# Neural-network predictions for known or invented materials

With ML-DFT (r2SCAN), we obtain for Zr10Zn2Pd3Au3 (space group P63/mcm) a highest phonon frequency of 221 cm-1.
Calculations on the sodium magnesium tin selenide Na2MgSnSe4 (space group P4/nbm, #125) with ML-DFT (r2SCAN) yield a highest phonon frequency of 313 cm-1.